ML-r²SCAN+rVV10 with HSE06 band edges gives a P4/nmm Bi2OS2(001)/R-3m NiBr2(0001) junction an Ev(Bi2OS2) - Ev(NiBr2) of 1.63 eV.
ML-r²SCAN+rVV10 with HSE06 band edges gives a F-43m LiZnP(110)/R-3m KErS2(10-14) junction (remark: 4f levels left out) an Ev(LiZnP) - Ev(KErS2) of 1.63 eV.
ML-r²SCAN+rVV10 with HSE06 band edges gives a Fd-3m Ca2Nb2O7(110)/Cmce BaB2Se6(001) junction an Ev(Ca2Nb2O7) - Ev(BaB2Se6) of -0.39 eV.
ML-r²SCAN+rVV10 with HSE06 band edges predicts that P42/mnm MgF2(110) on P63/mmc Li3As(10-11), fit 4 has an Ev(MgF2) - Ev(Li3As) of -6.86 eV.
ML-r²SCAN+rVV10 with HSE06 band edges predicts that a P4/nmm BaZrN2(001)/P-3m1 Cs2PtC2(11-20) junction has an Ev(BaZrN2) - Ev(Cs2PtC2) of 0.02 eV.
ML-r²SCAN+rVV10 with HSE06 band edges predicts that an I4/mmm Rb2HgO2(001)/C2/m As2Te3(001) junction, lattice match 2 has an Ev(Rb2HgO2) - Ev(As2Te3) of -0.04 eV.
ML-r²SCAN+rVV10 with HSE06 band edges predicts that F-43m YNiSb(100) on P212121 BaSiO3(001) has an Ev(YNiSb) - Ev(BaSiO3) of 4.67 eV.
ML-r²SCAN+rVV10 with HSE06 band edges predicts that a Fm-3m PbS(100)/C2/m As2Te3(001) junction has an Ev(PbS) - Ev(As2Te3) of 0.24 eV.